Values estimated by a neural network for real and hypothetical materials.

[ML-r2SCAN] crystalline Nb3TiN4 on amorphous Al2O3 with 4.5 O/nm² between them (remark: a learned potential made the glass; this method failed a lab check): effective work function (EWF) = 5.3 eV